| compound | theory | remark | Young's modulus [GPa] |
|---|---|---|---|
| a-Hf0.36Al0.36La0.28O1.68 | ML-r2SCAN+rVV10 | a learned potential made the glass | 116 |
| amorphous Ga10Se53Si37 | ML-r2SCAN+rVV10 | a learned potential made the glass | 25.9 |
| a-Ge0.62Zn0.25Ga0.13O1.69 | ML-r2SCAN+rVV10 | a learned potential made the glass | 70 |
| a-Se0.63W0.26As0.11 | ML-r2SCAN+rVV10 | a learned potential made the glass | 35.0 |
| amorphous hafnium zirconium oxynitride (Zr/(Hf+Zr) = 0.39, N/(N+O) = 0.47) | ML-r2SCAN+rVV10 | a learned potential made the glass | 159 |
| a-Se0.29Sb0.28Te0.23Y0.2 | ML-r2SCAN+rVV10 | a learned potential made the glass | 31.0 |
| a-Ta0.53Ge0.3B0.17O2.18 | ML-r2SCAN+rVV10 | a learned potential made the glass | 72 |
| a-C-Si (24 at.% Si, balance C, 2.116 g/cc) | ML-r2SCAN+rVV10 | a learned potential made the glass | 166 |
| a-Se-La (10 at.% La, balance Se) | ML-r2SCAN+rVV10 | a learned potential made the glass | 15.7 |
| a-Ge0.48As0.26S0.26 | ML-r2SCAN+rVV10 | a learned potential made the glass | 47.7 |
| amorphous tellurium lutetium aluminum oxynitride (Lu/(Te+Lu+Al) = 0.3, Al/(Te+Lu+Al) = 0.1, N/(N+O) = 0.5) | ML-r2SCAN+rVV10 | a learned potential made the glass | 64 |
| a-Ta0.64Na0.15Ti0.11Ga0.1O2.04 | ML-r2SCAN+rVV10 | a learned potential made the glass | 85 |